Neural-network predictions for known or invented materials

Compound; Symmetry; System; Functional; Remark; Result
TlYbKI2Br3; P-3; -; ML-r2SCAN; -; r2SCAN band gap before spin-orbit correction 0.50 eV
Zn0.55Ni0.12H0.33 glass (density 2.139 g/cm³); -; -; ML-r2SCAN+rVV10; "a learned potential made the glass; the potential biases the coordination"; CN_avg 6.1
Ta0.45Ti0.28La0.27O2.09 glass; -; -; ML-r2SCAN+rVV10; a learned potential made the glass; ⟨CN_cation⟩ 6.23
AlNi12V3; P-6m2; -; ML-r2SCAN; -; bare conduction-electron plasma energy Ep 2.12 eV
TiInUCl6; Cc; -; ML-r2SCAN+U+rVV10 shifted to the HSE06 gap; -; energy at which direct absorption first reaches 1 per micrometre 2.19 eV
ScCu2YO4; P-3m1; -; ML-r2SCAN; -; effective mass of holes in the c direction 12.5 mₑ
InSi2Sb; I4/mmm; -; ML-r2SCAN+rVV10; -; Im ε_inter at ħω = 0.75 eV 14.7
pyrochlore Hf2Dy2O7; -; absolute temperature 300 K; ML-r2SCAN; -; lattice thermal diffusivity (D_lat) 0.67 mm²/s